Estimates for ideal, clean interfaces

Mo₂GaC(0001) covered by Ag₃Sn(100) by surrogate r2SCAN+rVV10 -> work of separation 3.6 J/m²
Cu₂HgSiTe₄(110) covered by sodium(110) by surrogate r2SCAN+rVV10 (remark: this method failed a lab check: work of separation) -> work of separation 1.3 J/m²
hexagonal cobalt(0001) covered by dititanium oxide (0001) by surrogate r2SCAN+rVV10 -> work of separation 5.46 J/m²
monoclinic HZO(001) [ferroelectric hafnia (100)] covered by ScNi₂(100) by surrogate r2SCAN+rVV10 (remark: this method failed a lab check: work of separation) -> work of separation 2.51 J/m²
FeAl₃Si₂(100) covered by vanadium(100) by surrogate r2SCAN+rVV10 -> work of separation 4.07 J/m²
copper(110) covered by BaNbO₃(100) by surrogate r2SCAN+rVV10 -> work of separation 1.62 J/m²
titanium diboride (101̄1) covered by YNi₂(111) by surrogate r2SCAN+rVV10 -> work of separation 3.46 J/m²
Ba₂ZrO₄(001) covered by barium orthostannate (001) by surrogate r2SCAN+rVV10 -> work of separation 1.48 J/m²
titanium monoxide (201̄) covered by LaMg₂(100) by surrogate r2SCAN+rVV10 -> work of separation 1.8 J/m²
bismuth oxyselenide (101) covered by potassium triselenide (110) by surrogate r2SCAN+rVV10 -> work of separation 0.43 J/m²
OsAl₂(001) covered by CaMg₂Sb₂(0001) by surrogate r2SCAN+rVV10 -> work of separation 1.26 J/m²
RbYS₂(101̄1) covered by terbium(0001) by surrogate r2SCAN+rVV10 (remark: this method failed a lab check: work of separation) -> work of separation 0.93 J/m²
P63/mmc Nb2AlC(0001) on I-42m Cu2CdSiTe4(103) by surrogate r2SCAN+rVV10 (remark: this method failed a lab check: work of separation) -> work of separation 2.97 J/m²
P-3m1 Nd2O2Se(0001) on P63mc InN(0001)A by surrogate r2SCAN+rVV10 -> work of separation 1.83 J/m²
silver(111) on Al-terminated lithium aluminate (101) (γ-LiAlO2 structure) by surrogate r2SCAN+rVV10 (remark: this method failed a lab check: a work of adhesion's change between two substrates) -> work of separation 0.91 J/m²
lanthanum stannate (100) covered by titanium dioxide (112) [I4₁/amd] by surrogate r2SCAN+rVV10 -> work of separation 1.74 J/m²
LaZn₅(101̄0) covered by titanium monoxide (201) by surrogate r2SCAN+rVV10 -> work of separation 2.18 J/m²
AlInAs₂(100) [zincblende (110)] covered by dinickel boride (101) by surrogate r2SCAN+rVV10 (remark: this method failed a lab check: work of separation) -> work of separation 2.55 J/m²
iridium oxide (101) covered by LaRu₂(111) by surrogate r2SCAN+rVV10 -> work of separation 3.59 J/m²
platinum diarsenide (100) covered by platinum(100) by surrogate r2SCAN+rVV10 (remark: this method failed a lab check: work of separation) -> work of separation 3.15 J/m²
indium(110) covered by TaIr₃(111) by surrogate r2SCAN+rVV10 -> work of separation 2.93 J/m²
P4/mmm TiAl(110) on Ama2 Sr2SnS4(010) by surrogate r2SCAN+rVV10 (remark: this method failed a lab check: work of separation) -> work of separation 1.62 J/m²
Pm-3m ScPd3(100) on I4/mmm Sr2ZnN2(001) by surrogate r2SCAN+rVV10 (remark: this method failed a lab check: work of separation) -> work of separation 2.23 J/m²
RbSmSe₂(0001) covered by silicon ditelluride (0001) by surrogate r2SCAN+rVV10 (remark: this method failed a lab check: work of separation) -> work of separation 0.31 J/m²
PdGa(100) covered by CoPt(001) by surrogate r2SCAN+rVV10 -> work of separation 3.23 J/m²
copper(100) covered by LiTl(110) by surrogate r2SCAN+rVV10 -> work of separation 2.09 J/m²
SrHg(110) covered by dimolybdenum nitride (100) by surrogate r2SCAN+rVV10 -> work of separation 1.86 J/m²
Fm-3m Cu(110) on Cmcm ZrSi2(021) by surrogate r2SCAN+rVV10 -> work of separation 2.95 J/m²
lanthanum gallate (100) covered by molybdenum(110) by surrogate r2SCAN+rVV10 (remark: this method failed a lab check: work of separation) -> work of separation 2.47 J/m²
platinum(100) covered by dicobalt boride (110) by surrogate r2SCAN+rVV10 -> work of separation 4.73 J/m²
Pnma Sr3SiO(010) on Pbcn BiVO4(010) by surrogate r2SCAN+rVV10 -> work of separation 1.33 J/m²
cubic zirconia(111) covered by CoPt(100) by surrogate r2SCAN+rVV10 (remark: this method failed a lab check: work of separation) -> work of separation 1.36 J/m²